# A fitted model's guesses for possibly hypothetical materials (not first-principles results)

ML-r2SCAN gives CrMnInC (P-3m1) an interband ε2 (1 eV) of 29.8.